Surrogate-model predictions

Task: estimate the surrogate r²SCAN+rVV10 result for P-6m2 NbN (10-11) with a C2/m TaSb2 (20-1) overlayer.
Answer: work of interfacial separation 2.56 J/m^2

Q: What does surrogate r²SCAN+rVV10 give for P42/mnm CoGa3(001) on Fd-3m Ge(100) (remark: this method failed a lab check: work of separation)?
A: The work of interfacial separation is 2.08 J/m^2.